{"compound": "TaZn₂Ga₄", "space_group": "I4/mmm", "method": "ML-LDA", "bulk modulus B [GPa]": 117}
{"compound": "Ag₇Te(210)", "space_group": "Fm3̄m", "method": "ML-PBEsol", "surface formation energy [J m⁻²]": 0.85}